Every entry in this file is a machine-learned estimate of what the listed functional would return, not a calculated or measured result. Some random noise has been added.

With the surrogate HSE06 functional, the E<sub>bind</sub> (neutral pair from neutral constituents, energy cost of separating the pair) for the Se<sub>As</sub>–Ta<sub>i</sub> center in zinc-blende GaAs works out to 0.03 eV.
The surrogate HSE06 data give the binding energy (positive = bound) for neutral defects for the complex formed by a substitutional Br impurity at the S site and a substitutional Sb impurity at the S site (BrS–SbS) in molybdenite (MoS2) (P63/mmc) as 1.21 eV.
Here the E_b (energy released on pairing) for neutral pair from neutral constituents for interstitial Ag next to interstitial Mo in Si2N2O (Cmc21) is given by surrogate HSE06 as about 1.1 eV.
For a system consisting of Cd on In's site next to interstitial Pt in bixbyite In2O3 (Ia-3), the surrogate HSE06 binding energy E_b for neutral defects (positive means attraction) is 2.9 eV.
As for an added Cu atom on top of the layer next to the Sb_Se substitutional defect in monolayer MoSe₂ (remark: all defects neutral), the binding energy with surrogate HSE06 comes out at about 1.5 eV.
The surrogate HSE06 E_bind for neutral pair from neutral constituents (positive = bound) for a vacancy of Sn next to Li on Sn's site in alpha-SnO (P4/nmm) is 0.23 eV.
With surrogate HSE06, the E_bind (neutral defects, energy released on pairing) for boron-site yttrium next to boron-site copper in h-BN is about 1.9 eV.
With exchange and correlation described by surrogate HSE06, the binding energy (positive if they attract) (between neutral defects) for a nearest-neighbor Pt_C–W_i pair in diamond (carbon) is 4.0 eV.
